Estimates for ideal, clean interfaces

formula  theory  remark  work of separation [J/m²]
Ac (100) [Fm-3m]/TaSi2 (0001) [P6422] junction  ML-r²SCAN+rVV10  -  2.56
I4/mmm VNi3(001) on Pnma NiGe(001)  ML-r²SCAN+rVV10  -  3.74
ZrC (100) [Fm-3m]/CdSnAs2 (100) [I-42d] junction  ML-r²SCAN+rVV10  this method failed a lab check: work of separation  1.16
CuGaS2 (101) [I-42d]/CaPtF6 (01-12) [R-3] junction  ML-r²SCAN+rVV10  -  0.56
Pm-3m ScRh3(100) on Pm-3n Mo3Si(100)  ML-r²SCAN+rVV10  -  5.4
Pnma ZrGe(010) on Pnnm Zr2Se(100)  ML-r²SCAN+rVV10  -  1.79
Ti6Ge5 (010) [Ibam]/ScN (100) [Fm-3m] junction  ML-r²SCAN+rVV10  this method failed a lab check: work of separation  1.45
ScPt3 (100) [Pm-3m]/Ti3B4 (001) [Immm] junction  ML-r²SCAN+rVV10  -  4.4
Fm-3m Th(110) on P42/mnm GeO2(110)  ML-r²SCAN+rVV10  this method failed a lab check: work of separation  2.53
ZrSe2 (0001) [P-3m1]/NaYS2 (0001) [R-3m] junction  ML-r²SCAN+rVV10  -  0.36
Cu3Sn (100) [Pmmn]/NbAu2 (10-10) [P6/mmm] junction  ML-r²SCAN+rVV10  -  3.6
Fm-3m Ca(100) on Pmmn CuTe(001)  ML-r²SCAN+rVV10  -  1.74
Ta (110) coating on ZrC (110) (rock salt type)  ML-r²SCAN+rVV10  this method has passed no lab check, and failed one on pairs that react  4.87
P63/mmc V2AlC(0001) on Pm-3m YPt3(100)  ML-r²SCAN+rVV10  -  5.45
P63/mcm Sc5Ge3(10-10) on I-4 Zr3Te(110)  ML-r²SCAN+rVV10  -  3.22
Li (110) [Im-3m]/Fe3O4 (110) [Fd-3m] junction  ML-r²SCAN+rVV10  -  1.94
VB (010) [Cmcm]/BaTiO3 (210) [P4mm] junction  ML-r²SCAN+rVV10  this method failed a lab check: work of separation  2.66
Fm-3m TiC(100) on P6/mmm YB2(10-11)  ML-r²SCAN+rVV10  -  2.76
Mo (110) [Im-3m]/GeSe (100) [Pnma] junction  ML-r²SCAN+rVV10  this method failed a lab check: work of separation  2.25
I4/mmm SrO2(001) on P4/nmm PrOI(001)  ML-r²SCAN+rVV10  -  0.19
Nb (110) coating on LiGaO2 (100) (β-NaFeO2 type)  ML-r²SCAN+rVV10  this method failed a lab check: a work of adhesion's change between two substrates  2.43
Pt5Se4 (001) [P21/c]/CuGaSe2 (110) [I-42d] junction  ML-r²SCAN+rVV10  this method failed a lab check: work of separation  0.6
Ce (001) coating on N-terminated Ti3AlN (111) (antiperovskite type)  ML-r²SCAN+rVV10  this method has passed no lab check, and failed one on pairs that react  2.99
HfO2 (010) [Pbca]/MnS (100) [Fm-3m] junction  ML-r²SCAN+rVV10  -  1.81